# Neural-network predictions for known or invented materials (not first-principles results)

compound; symmetry; system; method; remark; result
monolayer BiOBr on Re(0001); -; -; ML-r²SCAN+rVV10; -; unrelaxed work of adhesion 0.57 J/m2
amorphous Ge62Y24Mn14 oxide; -; -; ML-HSE06; a learned potential made the glass; predicted gap with tail states 4.52 eV
Sc2Se3; #70; N-for-Se substitution; ML-DD-RSH-CAM; further charges may be stable; acceptor ionization energy (0/−1) 0.08 eV
Pd4Cu3Si; #51; -; ML-r2SCAN; -; predicted band gap 0.00 eV
PN; #186; interstitial N; ML-HSE06; further charges may be stable; acceptor ionization energy (0/−1) 1.70 eV
interface between Ir(001) and NaCl(001) (rock salt structure); -; -; ML-r²SCAN+rVV10; this method failed a lab check; work of separation (WoS) 0.55 J/m2
YNiSb(110) (F-43m) grown on CuInSe2(101) (I-42d); -; -; ML-r²SCAN+rVV10 with HSE06 band edges; -; valence band offset Ev(YNiSb) − Ev(CuInSe2) 0.59 eV
Rb3LaAs2O6; #164; -; ML-r2SCAN; -; mh* 1.95 m_e
(111)-oriented Sr2Tm3Ru2 surface; #2; -; ML-RPBE; -; E_ads(N) from RPBE -1.35 eV
V2Fe3As3; #71; -; ML-r2SCAN; -; formation energy from the elements -0.22 eV/atom
GaAs0.8125P0.1875/GaAs0.875Sb0.125 on GaAs(001); -; -; ML-HSE06 with spin–orbit coupling; this method failed a lab check; valence band offset Ev(GaAs0.8125P0.1875) − Ev(GaAs0.875Sb0.125) -0.28 eV
Sr14Ag14Sb13P; P-6; -; ML-HSEsol; -; predicted band gap 0.35 eV